Estimates, from a fitted model

For each compound: ML-estimated high-frequency dielectric constant; ML-estimated band gap [electronvolts]; ML-estimated modulus of elasticity [GPa]
AgK3GeO4: 2.9 2.99 39.8
LiSbGeO5: 3.2 4.49 143
KYTlCl7: 2.9 3.40 18.2
CsBiF4: 2.7 4.64 38.6
Ba3Hf2S7: 6.4 1.50 84
Al0.46In0.54N: 5.1 2.68 215
Eu0.86Cu0.14O: 6.3 1.27 129
CaYb2GeN4: 5.9 2.51 185